Neural-network predictions for possibly hypothetical materials (not simulated directly)

## Pnma SrGd2O4(001) on Pca21 ZrO2(100), fit 4
ML-r²SCAN+rVV10 with HSE06 band edges results
remark: 4f levels left out
valence band offset of the film with respect to the substrate: 0.76 eV

## FeSi(110)/PbF₄(001) interface
ML-r²SCAN+rVV10 with HSE06 band edges results
valence band offset of the film with respect to the substrate: 2.94 eV

## CaSb₂O₆(112̄0)/cubic HfO₂(110) interface
ML-r²SCAN+rVV10 with HSE06 band edges results
valence band offset of the film with respect to the substrate: -0.86 eV

## BaS(100)/tetragonal BaTiO₃(110) interface
ML-r²SCAN+rVV10 with HSE06 band edges results
valence band offset of the film with respect to the substrate: 1.58 eV

## F-43m SiC(111)B on Fd-3m Ge(111)
ML-r²SCAN+rVV10 with HSE06 band edges results
valence band offset of the film with respect to the substrate: -1.58 eV

## hexagonal CdS(112̄0)/AlSb(110) interface
ML-r²SCAN+rVV10 with HSE06 band edges results
valence band offset of the film with respect to the substrate: -1.59 eV

## Imma Zn2SnO4(101) [spinel (111)] on I-42d CuGaS2(110)
ML-r²SCAN+rVV10 with HSE06 band edges results
valence band offset of the film with respect to the substrate: -1.49 eV

## SrCaGe(001)/KYS₂(101̄4) interface
ML-r²SCAN+rVV10 with HSE06 band edges results
valence band offset of the film with respect to the substrate: 2.72 eV

## Ca₂ZnN₂(001)/NdBO₃(101) interface
ML-r²SCAN+rVV10 with HSE06 band edges results
remark: 4f levels left out
valence band offset of the film with respect to the substrate: 3.57 eV

## BaB₂Se₆(001)/RuSi(100) interface
ML-r²SCAN+rVV10 with HSE06 band edges results
valence band offset of the film with respect to the substrate: -0.93 eV

## orthorhombic BaTiO₃(100)/SrS₂(001) interface
ML-r²SCAN+rVV10 with HSE06 band edges results
valence band offset of the film with respect to the substrate: -1.28 eV

## Cu₃TaTe₄(110)/InP(100) interface
ML-r²SCAN+rVV10 with HSE06 band edges results
valence band offset of the film with respect to the substrate: 0.21 eV